{"formula": "Nd₂HgGe₂", "sg": "No. 1", "xc": "ML-r2SCAN", "elastic constant (C11) [GPa]": 118}
{"formula": "RuAsSe", "sg": "No. 14", "xc": "ML-r2SCAN", "elastic constant (C11) [GPa]": 291}
{"formula": "CdDy₂S₄", "sg": "No. 62", "xc": "ML-r2SCAN", "elastic constant (C11) [GPa]": 93}
{"formula": "ScRuVO", "sg": "P4/nmm", "xc": "ML-r2SCAN", "elastic constant (C11) [GPa]": 322}
{"formula": "Ca₃Ag₇Zn₄", "sg": "No. 12", "xc": "ML-r2SCAN", "elastic constant (C11) [GPa]": 91}
{"formula": "Li₆Si₂Ge₂S₅", "sg": "No. 89", "xc": "ML-r2SCAN+rVV10", "elastic constant (C11) [GPa]": 84}
{"formula": "Nd₄As₂AtBr", "sg": "No. 81", "xc": "ML-r2SCAN", "elastic constant (C11) [GPa]": 102}
{"formula": "Ti₂NbSn₄O₁₁", "sg": "No. 2", "xc": "ML-r2SCAN", "elastic constant (C11) [GPa]": 121}
{"formula": "Mn₂Al₁₂Ga₃Fe₃", "sg": "No. 99", "xc": "ML-r2SCAN", "elastic constant (C11) [GPa]": 208}
{"formula": "LiGd₄CoO₈", "sg": "No. 65", "xc": "ML-r2SCAN+U", "elastic constant (C11) [GPa]": 258}
{"formula": "SrCa₃Fe₄Cu₄As₈", "sg": "No. 194", "xc": "ML-r2SCAN", "elastic constant (C11) [GPa]": 141}
{"formula": "Ba2ZrO4", "sg": "P21/c", "xc": "ML-r2SCAN", "elastic constant (C11) [GPa]": 113}
{"formula": "WTaMn₂Fe₂Al₂", "sg": "No. 115", "xc": "ML-r2SCAN", "elastic constant (C11) [GPa]": 263}
{"formula": "CaTiGa₂", "sg": "No. 2", "xc": "ML-r2SCAN", "elastic constant (C11) [GPa]": 110}
{"formula": "Gd₆AsP₂S₃", "sg": "No. 12", "xc": "ML-r2SCAN+rVV10", "elastic constant (C11) [GPa]": 174}
{"formula": "SrMnSbF", "sg": "No. 129", "xc": "ML-r2SCAN+rVV10", "elastic constant (C11) [GPa]": 103}
{"formula": "CeMg₅Ni", "sg": "No. 63", "xc": "ML-r2SCAN", "elastic constant (C11) [GPa]": 78}
{"formula": "Nb₄InCu₃", "sg": "No. 25", "xc": "ML-r2SCAN", "elastic constant (C11) [GPa]": 221}
{"formula": "In₃Ru₈Hf₃", "sg": "No. 71", "xc": "ML-r2SCAN", "elastic constant (C11) [GPa]": 307}
{"formula": "Fe4GeTe", "sg": "P-62m", "xc": "ML-r2SCAN+rVV10", "elastic constant (C11) [GPa]": 143}
{"formula": "RhBSr", "sg": "P4/nmm", "xc": "ML-r2SCAN", "elastic constant (C11) [GPa]": 162}
{"formula": "Ti4RuGe", "sg": "Cmmm", "xc": "ML-r2SCAN", "elastic constant (C11) [GPa]": 251}
{"formula": "Pt₂Nb₂O₇", "sg": "No. 227", "xc": "ML-r2SCAN", "elastic constant (C11) [GPa]": 401}
{"formula": "SnV₂Te₄", "sg": "No. 12", "xc": "ML-r2SCAN+rVV10", "elastic constant (C11) [GPa]": 69}
{"formula": "Hf₂Ni₃Sb₅", "sg": "No. 36", "xc": "ML-r2SCAN", "elastic constant (C11) [GPa]": 185}
{"formula": "SrIrBaGe₂", "sg": "No. 51", "xc": "ML-r2SCAN", "elastic constant (C11) [GPa]": 80}
{"formula": "Na₄BeSi₂Se₆", "sg": "No. 1", "xc": "ML-r2SCAN", "elastic constant (C11) [GPa]": 58}
{"formula": "MgZnSn₂As₄", "sg": "No. 47", "xc": "ML-r2SCAN+rVV10", "elastic constant (C11) [GPa]": 91}
{"formula": "Li₂MnSnSe₄", "sg": "No. 82", "xc": "ML-r2SCAN and HSE06", "elastic constant (C11) [GPa]": 48}
{"formula": "CaRhCu", "sg": "No. 74", "xc": "ML-r2SCAN", "elastic constant (C11) [GPa]": 167}
{"formula": "SrCa2La3Ge6Ir4Au2", "sg": "Pm", "xc": "ML-r2SCAN", "elastic constant (C11) [GPa]": 153}
{"formula": "ScRh₄CuAl₂", "sg": "No. 123", "xc": "ML-r2SCAN", "elastic constant (C11) [GPa]": 326}